Estimates, from a fitted model

# ML-estimated thermal conductivity [W/(m K)]; ML-estimated highest phonon frequency [cm^-1]; ML-estimated polycrystalline shear modulus [GPa]; ML-estimated bulk modulus B [gigapascals]
ZrC₀.₇₀₅Bi₀.₂₃₅: 20.3 579 100 164
Ga₀.₉₄B₀.₀₆N: 29.5 779 120 209
Li₂SeO₃: 2.01 847 25 40.1
Gd₄PdO₇: 2.98 630 68 145
K₃Pd₂Cl₉: 1.07 342 7.5 15.6
YHS: 5.4 891 62 92
Gd₂.₉₅Pb₀.₀₅Fe₅O₁₂: 4.32 730 70 156
Sn₂HfF₈: 0.83 594 17 28.2
Gd9Nb3Ga2O24: 1.27 808 70 144
Na3GaSb2: 1.31 235 12 24.1
Li₂YLuH₈: 3.25 1459 46 52
NaDy₁₀Sb₃O₂₃: 1.63 763 80 156
Sn₀.₉₂Ge₀.₀₈Te: 1.82 63.9 20 37.6
Y₂Zr₂O₇: 2.21 781 90 167
Al₀.₈₆Ga₀.₁₄N: 23.9 797 120 204
NiSiO3: 7.1 1001 79 141